Estimates for ideal, clean interfaces

* Pb(111) on O-ended PdCoO2(0001) (delafossite structure): ML-predicted r2SCAN+rVV10 (remark: this method has passed no lab check, and failed one on pairs that react) ideal work of separation (W_sep) 2.47 J/m²
* monoclinic MgWO4 (010)/orthorhombic Sr2Ge (100) stack: ML-predicted r2SCAN+rVV10 separation work 0.91 J/m²
* Pm-3m YPt3(110) on Pm-3m YB6(111): ML-predicted r2SCAN+rVV10 separation work 3.32 J/m²
* TiAl (101) deposited on B-terminated HfB2 (0001): ML-predicted r2SCAN+rVV10 (remark: this method has passed no lab check, and failed one on pairs that react) ideal work of separation (W_sep) 5.35 J/m²
* rhombohedral SrCN2 (01-12)/tetragonal CuGaSe2 (101) stack: ML-predicted r2SCAN+rVV10 separation work 0.57 J/m²
* tetragonal SrMoO4 (112)/tetragonal Cu2HgSiTe4 (110) stack: ML-predicted r2SCAN+rVV10 separation work 0.37 J/m²
* B20 PdGa (100)/tetragonal V5Si3 (100) stack: ML-predicted r2SCAN+rVV10 separation work 3.77 J/m²
* orthorhombic Ag3Sn (100)/rhombohedral CuInO2 (01-12) stack: ML-predicted r2SCAN+rVV10 (remark: this method failed a lab check: work of separation) separation work 0.96 J/m²
* hexagonal Ti (10-10)/tetragonal WSi2 (101) stack: ML-predicted r2SCAN+rVV10 separation work 4.46 J/m²
* Ca (111) deposited on V-terminated SrVO3 (001): ML-predicted r2SCAN+rVV10 (remark: this method has passed no lab check, and failed one on pairs that react) ideal work of separation (W_sep) 2.66 J/m²
* Pt (001) deposited on HfC (001): ML-predicted r2SCAN+rVV10 (remark: this method has passed no lab check, and failed one on pairs that react) ideal work of separation (W_sep) 3.96 J/m²
* R-3m Bi2Se3(0001) on Fdd2 Ag2O3(110): ML-predicted r2SCAN+rVV10 separation work 1.34 J/m²
* L21 Co2FeAl (100)/hexagonal Ti (10-11) stack: ML-predicted r2SCAN+rVV10 separation work 5.7 J/m²
* orthorhombic YSi (111)/orthorhombic ScGe (010) stack: ML-predicted r2SCAN+rVV10 separation work 1.66 J/m²
* hexagonal Ru (0001)/L12 HfIr3 (100) stack: ML-predicted r2SCAN+rVV10 separation work 5.51 J/m²
* hexagonal Ti2AlC (0001)/tetragonal MnPd (001) stack: ML-predicted r2SCAN+rVV10 separation work 3.85 J/m²